Estimated by a model fitted to DFT

formula; functional; remark; result
CdO(100) (Fm-3m) covered by Ba4As2O(001) (I4/mmm); estimated r2SCAN+rVV10; -; interface separation energy 0.91 J/m2
P-3m1 BaMg2Bi2(10-11) on I-42m Zr3GeO8(101); estimated r2SCAN+rVV10; -; interface separation energy 1.38 J/m2
Nb2C(01−11) (anti-CdI2 type) covered by Ga(010); estimated r2SCAN+rVV10; this method has passed no lab check, and failed one on pairs that react; work of interfacial separation per unit area 2.77 J/m2
I4/mcm Hf2Si(001) on F-43m YNiBi(100); estimated r2SCAN+rVV10; this method failed a lab check: work of separation; interface separation energy 2.87 J/m2
Pd7Se4(010) (P21212) covered by Nb5N6(10-12) (P63/mcm); estimated r2SCAN+rVV10; -; interface separation energy 2.2 J/m2
P63/mmc Os(0001) on R-3c AlF3(10-14); estimated r2SCAN+rVV10; this method failed a lab check: work of separation; interface separation energy 0.62 J/m2
GaN(11-20) (P63mc) covered by NbFeSb(110) (F-43m); estimated r2SCAN+rVV10; -; interface separation energy 1.86 J/m2
Cu2GeTe3(121) (Imm2) covered by HfB2(0001) (P6/mmm); estimated r2SCAN+rVV10; -; interface separation energy 2.94 J/m2
SrIn2P2(0001) (P63/mmc) covered by CoGe(001) (C2/m); estimated r2SCAN+rVV10; this method failed a lab check: work of separation; interface separation energy 2.82 J/m2
Te(10-10) (P3121) covered by NbSe2(0001) (P63/mmc); estimated r2SCAN+rVV10; this method failed a lab check: work of separation; interface separation energy 0.35 J/m2
CuGaO2(01-12) (R-3m) covered by PbTe(110) (Fm-3m); estimated r2SCAN+rVV10; -; interface separation energy 0.54 J/m2
YAlO3(010) (orthorhombic perovskite type) covered by Re(0001); estimated r2SCAN+rVV10; this method failed a lab check: a work of adhesion's change between two substrates; work of interfacial separation per unit area 2.03 J/m2
Zr5Si3(0001) (P63/mcm) covered by PtSi(101) (Pnma); estimated r2SCAN+rVV10; -; interface separation energy 3.59 J/m2
NbN(10-10) (P-6m2) covered by CrB(111) (Cmcm); estimated r2SCAN+rVV10; -; interface separation energy 2.72 J/m2
Mo2GaC(10-12) (P63/mmc) covered by Ti2AlN(10-10) (P63/mmc); estimated r2SCAN+rVV10; -; interface separation energy 3.6 J/m2
Sr2In2O5(100) (Ima2) covered by Y2BiO2(001) (I4/mmm); estimated r2SCAN+rVV10; this method failed a lab check: work of separation; interface separation energy 3.59 J/m2
GaF3(11-20) (R-3c) covered by SrMg2Sb2(0001) (P-3m1); estimated r2SCAN+rVV10; -; interface separation energy 0.95 J/m2
Fd-3m HfMo2(111) on I4/mcm CoSn2(110); estimated r2SCAN+rVV10; -; interface separation energy 4.33 J/m2
HoS(100) (Fm-3m) covered by NbRh3(100) (Pm-3m); estimated r2SCAN+rVV10; -; interface separation energy 3.07 J/m2
GaAs(111)A (F-43m) covered by PtSn2(111) (Fm-3m); estimated r2SCAN+rVV10; this method failed a lab check: work of separation; interface separation energy 1.25 J/m2
Mg(0001) on Ta-ended Ta2N(10−11) (ε-Fe2N structure); estimated r2SCAN+rVV10; this method has passed no lab check, and failed one on pairs that react; work of interfacial separation per unit area 2.84 J/m2
Zr(0001) (P63/mmc) covered by Hf5Al3N(10-10) (P63/mcm); estimated r2SCAN+rVV10; -; interface separation energy 3.43 J/m2
Pm-3m FeCo(110) on Pnma NaMgF3(010); estimated r2SCAN+rVV10; this method failed a lab check: work of separation; interface separation energy 0.71 J/m2
CdS(11-20) (P63mc) covered by TiAl(001) (P4/mmm); estimated r2SCAN+rVV10; this method failed a lab check: work of separation; interface separation energy 2.71 J/m2
MgPd(110) (Pm-3m) covered by TbHg(111) (Pm-3m); estimated r2SCAN+rVV10; -; interface separation energy 2.07 J/m2
R-3m Ti8C5(01-12) on I4/mmm TiH2(112); estimated r2SCAN+rVV10; -; interface separation energy 3.1 J/m2
Sb2S3(100) (Pnma) covered by LaCd(110) (Pm-3m); estimated r2SCAN+rVV10; this method failed a lab check: work of separation; interface separation energy 1.62 J/m2
Si3N4(10-10) (P63/m) covered by CuSbS2(001) (Pnma); estimated r2SCAN+rVV10; -; interface separation energy 1.41 J/m2
RuGa2(001) (Fddd) covered by Fe3C(110) (Pnma); estimated r2SCAN+rVV10; this method failed a lab check: work of separation; interface separation energy 3.45 J/m2
NdPO4(010) (P21/c) covered by Sr2Si(001) (Pnma); estimated r2SCAN+rVV10; -; interface separation energy 0.91 J/m2
YGe(010) (Cmcm) covered by MgCu2(110) (Fd-3m); estimated r2SCAN+rVV10; -; interface separation energy 2.45 J/m2
P6/mmm YSi2(11-20) on I4/mmm Sr4As2O(110); estimated r2SCAN+rVV10; this method failed a lab check: work of separation; interface separation energy 0.62 J/m2